ML h-BN on a Td-WTe$_{2}$ electrode by ML-r2SCAN+rVV10 => ideal work of separation (unrelaxed) 0.2 J/m^2
KTa0.5Nb0.5O3/NaTa0.5Sb0.5O3 on GdScO3(001) by an ML model of a dielectric-dependent hybrid + spin-orbit coupling (remark: this method failed a lab check) => ΔE$_{c}$ (second layer relative to the first layer) 1.2 eV
In2GeSe5 in P-1 by ML-r2SCAN+rVV10 (remark: without LO-TO splitting) => highest Γ-point phonon frequency 287 cm^-1
Sr4PbPt4O11 in P-1 by ML-DFT-r2SCAN => hole mass 2.7 m_e
P6$_{4}$22 TaSi$_{2}$(10$\bar{1}$0)/Pm$\bar{3}$m CaTiO$_{3}$(100) interface by ML-r2SCAN+rVV10 with HSE06 band edges (remark: this method failed a lab check) => n-type Schottky barrier height 0.3 eV
RbNi$_{6}$In$_{4}$ in P$\bar{3}$m1 by ML-r2SCAN+rVV10 => formation energy from the elements -0.1 eV/atom
In$_{2}$TaO$_{5}$ in Immm by ML-DFT-r2SCAN => formation energy from the elements -2.1 eV/atom
Fe$_{60}$Co$_{14}$W$_{8}$B$_{18}$ amorphous alloy by ML-DFT-r2SCAN (remark: a learned potential made the glass) => mass density 8.9 g cm⁻³
Sm(OH)2Cl in Pnma by ML-DFT-r2SCAN => bulk modulus 58 GPa
Cu$_{6}$Pb$_{5}$ in I4$_{1}$md by ML-DFT-r2SCAN (remark: without LO-TO splitting) => highest Γ-point phonon frequency 187 cm^-1
Mn$_{3}$Al(100) surface in Pm$\bar{3}$n by ML-RPBE => DFT-RPBE adsorption energy E$_{ads}$ of H -0.5 eV
Fe4Cu9Sb3O15 in P-43m by ML-DFT-r2SCAN (remark: without LO-TO splitting) => highest Γ-point phonon frequency 720 cm^-1
β-Al$_{1.25}$Ga$_{0.75}$O$_{3}$/β-Al$_{1.5}$Ga$_{0.5}$O$_{3}$ heterojunction, strained to β-Al$_{0.25}$Ga$_{1.75}$O$_{3}$ ($\bar{2}$01) by an ML model of a dielectric-dependent hybrid + spin-orbit coupling (remark: this method failed a lab check) => ΔE$_{v}$ (first layer relative to the second layer) 0.1 eV
a-SiO$_{2}$/(Ac,Sc)O$_{x}$/a-HfO$_{2}$ (Ac:Sc = 75:25 in the interlayer) by ML-DFT-r2SCAN (remark: a learned potential made the glass; this method failed a lab check; the HfO2 is largely crystalline) => ΔVt -0.52 V
Sm7H7N3O2S in P-1 by ML-r2SCAN+rVV10 => effective mass of electrons 1.9 m_e
amorphous La66Sn20Ti14 oxide by ML-r2SCAN+rVV10 (remark: a learned potential made the glass) => Young's modulus E 89 GPa